Predictions of a model fitted to DFT for possibly hypothetical materials

Crystal & Space group & Functional & Root-mean-square Fermi velocity [×10⁵ m/s] \\
\hline
monoclinic Mn3Nb8Se18S3 & C2/m & ML-r2SCAN+rVV10 & 2.45 \\